Surrogate-model predictions

When a film of hexagonal aluminum nitride (0001)B on cubic cuprous oxide (111) is calculated with estimated r2SCAN+rVV10, the work of separation is 2.46 J/m².
We ran estimated r2SCAN+rVV10 on a film of hexagonal Ta3AlC2 (0001) on orthorhombic Rb2PtS2 (011) (remark: this method failed a lab check: work of separation) and found that its work of separation is 0.52 J/m².
When P-3m1 SrMg2Sb2(0001) on P63mc CdS(0001)B is calculated with estimated r2SCAN+rVV10, the work of separation is 1.02 J/m².
We ran estimated r2SCAN+rVV10 on a film of cubic Co2FeAl (111) on tetragonal CoPt (100) and found that its work of separation is 4.04 J/m².
We ran estimated r2SCAN+rVV10 on a film of cubic TiW (111) [bcc (111)] on trigonal CaZn2P2 (0001) (remark: this method failed a lab check: work of separation) and found that its work of separation is 2.89 J/m².
We ran estimated r2SCAN+rVV10 on Pnma Ni3B(001) on I4/mmm Y2BiO2(001) and found that its work of separation is 3.18 J/m².
When a film of cubic PtAl (110) on hexagonal titanium (0001) is calculated with estimated r2SCAN+rVV10, the work of separation is 4.49 J/m².
When a film of tetragonal PdHg (110) on tetragonal tungsten disilicide (101) is calculated with estimated r2SCAN+rVV10, the work of separation is 2.47 J/m².
We ran estimated r2SCAN+rVV10 on a film of hexagonal tungsten carbide (10-10) on monoclinic zirconium trisulfide (001) (remark: this method failed a lab check: work of separation) and found that its work of separation is 0.41 J/m².
We ran estimated r2SCAN+rVV10 on the interface between CuPd (110) and Zr-ended aluminium diboride-type zirconium diboride (0001) (remark: this method has passed no lab check, and failed one on pairs that react) and found that its work of separation is 4.63 J/m².
When P4/mmm K2PtCl4(001) on Pnma LaBO3(101) is calculated with estimated r2SCAN+rVV10, the work of separation is 0.44 J/m².
We ran estimated r2SCAN+rVV10 on the interface between titanium nitride (001) and rock salt-type titanium carbide (001) (remark: this method has passed no lab check, and failed one on pairs that react) and found that its work of separation is 1.36 J/m².
When a film of orthorhombic Ru2Si (010) on cubic yttrium dihydride (110) is calculated with estimated r2SCAN+rVV10, the work of separation is 2.37 J/m².
When the interface between osmium (0001) and tungsten carbide-type molybdenum monocarbide (10−10) is calculated with estimated r2SCAN+rVV10 (remark: this method has passed no lab check, and failed one on pairs that react), the work of separation is 5.39 J/m².
We ran estimated r2SCAN+rVV10 on a film of cubic triiron aluminide (111) on cubic indium phosphide (111)A (remark: this method failed a lab check: work of separation) and found that its work of separation is 2.22 J/m².
When the interface between tantalum (110) and Sn-ended 211 MAX-type zirconium tin carbide (0001) is calculated with estimated r2SCAN+rVV10 (remark: this method has passed no lab check, and failed one on pairs that react), the work of separation is 3.67 J/m².